ML estimates for known or invented materials (not calculations):

Crystal	Space group	Functional	Bulk resistivity at room temperature [micro-ohm cm]
Ti2V8Tc3Ge9C4	Cm, no. 8	ML-DFT-PBEsol	112
Zn5TlAs	P4/mmm, no. 123	ML-PBEsol + spin-orbit coupling	20.4